ML estimates for possibly hypothetical materials:

[ML-G0W0 with spin-orbit coupling] HTaO3 [R-3]: predicted band-gap energy = 6.04 eV
[ML-r2SCAN] CaZn2SeO6 [R3], temperature: 300 K: kL (no isotope scattering) = 2.48 W/mK
[ML-r²SCAN+rVV10 with HSE06 band edges] Pb(111) in contact with Li2SiO3(100): ΦBn = 3.55 eV
[ML-r²SCANh] KBi(BrO3)3(OH) [P-1]: static dielectric constant = 9.3